Estimates, from a fitted model

# ML-estimated lattice component of the thermal conductivity [W/(m K)]; ML-estimated thermal conductivity [W/mK]; ML-estimated bulk modulus [GPa]; ML-estimated atomic volume Ω [Å³/atom]; ML-estimated Debye temperature θ_D [K]
ReTeSe is 10.1 6.6 76 22.5 244
Ag2ZnSnTe4 is 1.06 1.2 39.4 31.1 172
MnFe4Sn12 is 1.85 9 81 19.88 274
F is 3.02 2.3 4.01 15.15 157
ordered Cs0.75Li0.25SrSb0.75As0.25 is 0.70 0.65 22.1 38.1 161
Sr6Zn3Ag3Sb7 is 1.26 1.3 45.1 28.4 237
Bi1.21Sb0.79O3 is 1.09 1.3 42.4 16.57 238
Eu5Al2Sb6 is 1.15 1.2 41.1 31.8 196
CoSb6Pd is 2.43 5.8 86 24.1 237
Ca0.98Fe4Sb12.04Te0.04 is 1.60 1.7 90 22.4 293
YCrSb3 is 2.41 8 79 23.8 227
Tm12Hf2Fe4BiRh5 is 2.60 1.5 99 21.3 216
Ba5Ga2Sb6 is 0.78 0.9 33.7 36.1 191
La0.89Fe3.8Co0.2Sb12.02 is 1.46 1.7 91 22.4 306
CoNi5P3 is 3.63 10 190 11.24 410
LuAsSi is 8.7 13 94 20.0 316
Nd0.799Pr0.051Co4Sb12 is 1.87 3.4 91 22.5 297
TbTl6SbPd4 is 0.90 11 83 21.4 170
TiAl0.9Si0.1Cu2 is 5.3 27 129 13.57 385
Li3Cr3GeSe7 is 1.60 1.2 52 19.12 279
RuSi0.2Sb2Te0.8 is 1.47 2.1 86 23.5 249
CuCaPb is 2.08 30 53 23.3 226
SnSb7Au3 (space group P21/m) is 1.23 2.8 67 26.2 189
Nb0.64Ta0.16CoSb is 3.17 4.1 145 17.81 355